Source of all values: a machine-learned model estimating the named method's output, not calculations or measurements. Some random noise has been added.

The table lists the surrogate r2SCAN meta-GGA relaxed interfacial work of separation for the TiAl(101)/Ti-terminated Ti2SnC(0001) (211 MAX type) stack with Ti at 0.95 monolayer coverage between the layers (remark: not checked against measurements) as about 4.04 J m⁻².
The surrogate r2SCAN+rVV10 value of the work of separation (relaxed, with the impurity staying on whichever surface gives the lower energy) for the interface between Pt(001) and HfSiO4(100) (zircon type) containing Ti impurities at 6.8e14 cm⁻² (remark: this method failed a lab check: a work of adhesion's change between two substrates) is 1.6 J m⁻².
For the relaxed adhesion energy (work per area to split the interface, minimized over which surface keeps the impurity) for Ag(001) on TaN(110) (rock salt structure) with a sheet density of 3.7e14 O atoms per cm² between them (remark: this method has passed no lab check, and failed one on pairs that react), the surrogate r2SCAN+rVV10 value is about 1.4 J m⁻².
We report the surrogate r2SCAN meta-GGA work of separation after relaxation for Au(111) on SnO2(110) (rutile type) with 11.6 atoms of Al per square nanometre between them (remark: not checked against measurements) as about 1.6 J m⁻².
The short answer is that the surrogate r2SCAN+rVV10 film-substrate work of separation (including relaxation, with the impurity remaining on the surface where it is more stable) for a film of Pt(001) on MgO(110) (rock salt type) with a sheet density of 6.0e14 O atoms per cm² at the interface (remark: this method failed a lab check: a work of adhesion's change between two substrates) is about 2.01 J m⁻².
This section concerns a film of Pt3Sn(111) on TiC(001) (rock salt type) with B at 0.20 monolayer coverage at the interface (remark: not checked against measurements), whose relaxed work of adhesion in surrogate r2SCAN meta-GGA is 2.2 J m⁻².
Surrogate r2SCAN+rVV10 predicts the relaxed work of separation (impurity left on the energetically preferred surface) for Pd(001)/Si3N4(0001) (β-silicon nitride structure) with H at 2/3 monolayer coverage between film and substrate (remark: this method failed its lab check) to be about 1.88 J m⁻².
Using surrogate r2SCAN meta-GGA, we find that the interfacial work of separation (both surfaces relaxed, impurity retained by the one that binds it more strongly) for Pd(001) on Sr-terminated SrHfO3(101) (orthorhombic perovskite type) with 1.4e15 atoms/cm² of Cl trapped beneath the film (remark: not checked against measurements) is about 0.9 J m⁻².
For a system consisting of Zn(0001)/NbB(111) (CrB type) with Zr impurities at 6.1e14 cm⁻² between film and substrate (remark: not checked against measurements), the surrogate r2SCAN meta-GGA relaxed separation work is 3.0 J m⁻².
Density functional theory with surrogate r2SCAN meta-GGA puts the work of separation (relaxed separated slabs minus the joined interface, per unit area, with the impurity on its preferred side) for an interface holding a sheet density of 7.5e14 F atoms per cm² between In(101) and MoB2(10-14) (rhombohedral MoB2 type) (remark: not checked against measurements) at 0.89 J m⁻².
